Approximate values from a learned model for possibly hypothetical materials (not first-principles results):

Hf3Ga2Bi2Pt4 in I-42m, (101) surface by ML-RPBE -> DFT (RPBE) adsorption energy for H* -0.43 eV
ErMo$_3$Mn$_4$O$_{12}$ in Im$\bar{3}$, no. 204 by ML-DFT-r2SCAN -> bulk elastic modulus 192 GPa
RuSn in Pnma, (101) surface by ML-DFT-r2SCAN -> work function Φ 4.58 eV
orthorhombic perovskite-type YAlO$_3$(100) covered by Ni(111) by ML-r²SCAN+rVV10 with HSE06 band edges -> barrier height Φ$_{Bn}$ 3.39 eV